{"compound": "Ba₃RaSi₄Pb₂O₁₄", "space_group": "Pmna", "method": "ML-r2SCAN+U and HSE06", "strongest infrared line's intensity [km/mol]": 2504}
{"compound": "Ag₂GaAlTe₄", "space_group": "I4̄", "method": "ML-r2SCAN+rVV10 and r2SCAN", "strongest infrared line's intensity [km/mol]": 478}